compound	space group	case	method	remark	formation energy with Fermi level in mid gap [eV]
C5H9N2O8Tm	C2221	interstitial Tm, in the growth that favours it most	ML-r2SCAN with HSE06 band edges	further charges may be stable	5.31